Surrogate-model predictions

[ML-predicted HSE06] β-trisilicon tetranitride, carbon–vacancy pair moving on the nitrogen sublattice, 2+ charge state: migration barrier = 3.95 eV